Machine-learning estimates, not calculations

## Fd3̄m ZrW₂(100)/Cmcm CaAg(001) junction
ML-estimated r2SCAN+rVV10 results
interface separation energy: 2.51 J/m^2